Machine-learning estimates, not calculations

According to ML-estimated r²SCAN+rVV10, the CaTiO₃ (100)/TiN (001) interface (remark: this method failed a lab check: a work of adhesion's change between two substrates) has a work of separation of 1.35 J/m².
According to ML-estimated r²SCAN+rVV10, tetragonal BaHfN₂ (001) on a cubic CdTe (100) substrate has a work of separation of 0.84 J/m².
According to ML-estimated r²SCAN+rVV10, cubic TiN (100) on an orthorhombic BaH₂ (001) substrate (remark: this method failed a lab check: work of separation) has a work of separation of 0.76 J/m².
According to ML-estimated r²SCAN+rVV10, orthorhombic Cu₂GeTe₃ (010) on a hexagonal InGaO₃ (0001) substrate (remark: this method failed a lab check: work of separation) has a work of separation of 0.75 J/m².
At the ML-estimated r²SCAN+rVV10 level, tetragonal PdHg (110) on a TiSi₂ (021) (Cmcm) substrate shows a work of separation of 2.26 J/m².
At the ML-estimated r²SCAN+rVV10 level, tetragonal CrO₂ (101) on a hexagonal AlB₂ (0001) substrate shows a work of separation of 3.46 J/m².
At the ML-estimated r²SCAN+rVV10 level, monoclinic NbSe₃ (101̄) on a tetragonal Ba₂ZnN₂ (110) substrate (remark: this method failed a lab check: work of separation) shows a work of separation of 0.66 J/m².
According to ML-estimated r²SCAN+rVV10, tetragonal Ta₂Ni (110) on a tetragonal NbAs (001) substrate has a work of separation of 4.94 J/m².